- rhombohedral Hf4Co3Rh in R-3m, #166: ML-r²SCAN estimated band gap in the presence of spin-orbit coupling 0.00 eV
- orthorhombic GaTeF5 in Immm, #71: ML-r²SCAN estimated band gap in the presence of spin-orbit coupling 2.42 eV
- hexagonal Ta6NiAl2 in P-62m, #189: ML-r²SCAN estimated band gap in the presence of spin-orbit coupling 0.00 eV
- Ba4VAs4 in P-1: ML-HSE estimated band gap in the presence of spin-orbit coupling 0.59 eV
- RbNp(PO4)2 in P-3: ML-r²SCAN estimated band gap in the presence of spin-orbit coupling 0.94 eV
- monoclinic Mg4BaIn2Ga4O8(PO4)4 in C2/m, #12: ML-HSE estimated band gap in the presence of spin-orbit coupling 5.03 eV
- Hf2AuAs2 in P4/mbm: ML-r²SCAN estimated band gap in the presence of spin-orbit coupling 0.00 eV
- trigonal Gd2IrO6 in P321, #150: ML-HSE estimated band gap in the presence of spin-orbit coupling 1.96 eV
- monoclinic Na2U3PuO12 in Cc, #9: ML-r2SCAN+U estimated band gap in the presence of spin-orbit coupling 1.26 eV
- monoclinic Bi32Sb2Te15Sn31 in Cm, #8: ML-HSEsol estimated band gap in the presence of spin-orbit coupling 0.05 eV
- tetragonal YBiOS2 in P4/nmm, #129: ML-GW (G0W0 from r2SCAN) estimated band gap in the presence of spin-orbit coupling 0.78 eV
- triclinic RbTa4NiSnS9 in P1, #1: ML-r²SCAN estimated band gap in the presence of spin-orbit coupling 0.02 eV